crystal, symmetry, method, energy of formation [eV per atom]
YScAlSiGe, P31m, ML-r2SCAN meta-GGA, -0.74